Estimated by a model fitted to DFT

Within ML-r²SCAN+rVV10, P3121 IrGe4(10-11) on Fm-3m LaSe(100) is found to have a separation work of 1.66 J/m².

hexagonal Co(0001) deposited on tetragonal Ba3In2O6(001) was studied in ML-r²SCAN+rVV10 (remark: this method failed a lab check: work of separation), where its separation work equals 0.9 J/m².

body-centered cubic Na(100) deposited on cubic Laves phase MgCu2(110) was studied in ML-r²SCAN+rVV10, where its separation work equals 1.28 J/m².

Within ML-r²SCAN+rVV10, Pa-3 PdAs2(100) on Fd-3m LaNi2(100) is found to have a separation work of 2.58 J/m².

TiAl-ended Ti3AlC(001) covered by CuAu(101) was studied in ML-r²SCAN+rVV10 (remark: this method has passed no lab check, and failed one on pairs that react), where its ideal work of separation (W_sep) equals 2.97 J/m².

Within ML-r²SCAN+rVV10, tetragonal YB4(100) deposited on hexagonal Zr5Si3(0001) is found to have a separation work of 3.85 J/m².

cubic LaRu2(111) deposited on B2 PrHg(110) was studied in ML-r²SCAN+rVV10, where its separation work equals 2.37 J/m².

cubic LaPd3(111) deposited on orthorhombic Pd2B(101) was studied in ML-r²SCAN+rVV10, where its separation work equals 2.96 J/m².